# Values estimated by a neural network for real and hypothetical materials (not first-principles results)

With ML-DFT-r2SCAN, we obtain for YInO3 (Aea2) an effective mass of electrons of 0.40 m0.

With ML-DFT-r2SCAN, we obtain for MgMoS4 (P-42m) an effective mass of electrons of 1.17 m0.

Calculations on Sr5ZrTi4O15 (P4/mmm) with ML-DFT-r2SCAN yield an effective mass of electrons of 0.68 m0.

With ML-DFT-r2SCAN, we obtain for Na3In3RhO8 (R-3m) an effective mass of electrons of 3.5 m0.

Calculations on ScTa3O9 (P21/m) with ML-DFT-r2SCAN yield an effective mass of electrons of 1.20 m0.

With ML-DFT-r2SCAN, we obtain for BaSrLa3Sb3O14 (R3) an effective mass of electrons of 0.54 m0.

With ML-r²SCAN+rVV10, we obtain for SrLaAuTe3 (Cmcm) an effective mass of electrons of 0.70 m0.

Calculations on Ag4P2S7 (C2/c) with ML-DFT-r2SCAN yield an effective mass of electrons of 0.94 m0.

Calculations on Na2PtH4 (I4/mmm) with ML-DFT-r2SCAN yield an effective mass of electrons of 0.51 m0.

Calculations on Ca(ClO4)2·4H2O (P-1) with ML-r²SCAN+rVV10 yield an effective mass of electrons of 0.61 m0.

With ML-r²SCAN+U, we obtain for CaIn(BN3)2 (P-1) an effective mass of electrons of 1.86 m0.

With ML-r²SCAN+rVV10, we obtain for ZnTe3Se6 (Cmc2_1) an effective mass of electrons of 0.45 m0.